Learned estimates of DFT results (not first-principles results).

With ML-r²SCAN with HSE06 band edges, we obtain for N_{O} in BaCaO₂ in Pnma (growth conditions most conducive to defect formation) (remark: further charges may be stable) an energy of defect formation with the Fermi level at the gap centre of 1.3 eV. With an ML model of the study of a defect (r²SCAN, against HSE06's band edges), we obtain for Nᵢ in Y₇Ta₃O₁₈ in I-43m (remark: further charges may be stable) a defect formation energy for a midgap Fermi level, minimized over the allowed atomic chemical potentials of 4.6 eV. With an ML model of the study of a defect (r²SCAN+rVV10, against HSE06's band edges), we obtain for Niᵢ in LiDyTe₂ in R-3m (remark: further charges may be stable) a defect formation energy for a midgap Fermi level, minimized over the allowed atomic chemical potentials of 1.2 eV. With an ML model of the study of a defect (r²SCAN, against HSE06's band edges), we obtain for Sb on Ge's site in Ge in Fd-3m (remark: further charges may be stable) a defect formation energy for a midgap Fermi level, minimized over the allowed atomic chemical potentials of 0.6 eV. With ML-r²SCAN with HSE06 band edges, we obtain for As_{Sb} in Tb₃Au₃Sb₄ in I-43d (growth conditions most conducive to defect formation) (remark: further charges may be stable) an energy of defect formation with the Fermi level at the gap centre of 0.2 eV. Calculations on P_{Si} in MgAl₂SiN₄ in I-42m (growth conditions most conducive to defect formation) with ML-r²SCAN with HSE06 band edges (remark: further charges may be stable) yield an energy of defect formation with the Fermi level at the gap centre of -0.7 eV. With an ML model of the study of a defect (r²SCAN, against HSE06's band edges), we obtain for Si_{Al} in InAl₃P₄ in P-43m (remark: further charges may be stable) a defect formation energy for a midgap Fermi level, minimized over the allowed atomic chemical potentials of 0.1 eV. Calculations on Pr_{Ga} in ZnGa₂O₄ in Fd-3m (growth conditions most conducive to defect formation) with ML-r²SCAN with HSE06 band edges (remark: further charges may be stable) yield an energy of defect formation with the Fermi level at the gap centre of 2.5 eV. Calculations on Si_{Sn} in Be₂SnSiAs₄ in I-4 (growth conditions most conducive to defect formation) with ML-r²SCAN with HSE06 band edges (remark: further charges may be stable) yield an energy of defect formation with the Fermi level at the gap centre of 0.0 eV. Calculations on V_{Se} in Ca₃PbSe₄ in Pmmm (growth conditions most conducive to defect formation) with ML-r²SCAN+rVV10 with HSE06 band edges (remark: further charges may be stable) yield an energy of defect formation with the Fermi level at the gap centre of 1.9 eV. Calculations on Hᵢ in SrWON₂ in P1 (growth conditions most conducive to defect formation) with ML-r²SCAN with HSE06 band edges (remark: further charges may be stable) yield an energy of defect formation with the Fermi level at the gap centre of 0.4 eV. Calculations on Hᵢ in Sc₂Mo₃O₁₂ in Pbcn with an ML model of the study of a defect (r²SCAN, against HSE06's band edges) (remark: further charges may be stable) yield a defect formation energy for a midgap Fermi level, minimized over the allowed atomic chemical potentials of 0.0 eV. With ML-r²SCAN with HSE06 band edges, we obtain for Br on Se's site in TeSe in P1 (in the growth that favours it most) (remark: further charges may be stable) an energy of defect formation with the Fermi level at the gap centre of 1.2 eV. Calculations on Mo_{As} in Bi₇As₃O₁₈ in P1 (growth conditions most conducive to defect formation) with ML-r²SCAN with HSE06 band edges (remark: further charges may be stable) yield an energy of defect formation with the Fermi level at the gap centre of 0.0 eV. With an ML model of the study of a defect (r²SCAN, against HSE06's band edges), we obtain for Ga on Si's site in Si in Fd-3m (remark: further charges may be stable) a defect formation energy for a midgap Fermi level, minimized over the allowed atomic chemical potentials of 0.5 eV. Calculations on Cu on Al's site in InAl2As3 in Cc (in the growth that favours it most) with ML-r²SCAN+rVV10 with HSE06 band edges (remark: further charges may be stable) yield an energy of defect formation with the Fermi level at the gap centre of 0.9 eV.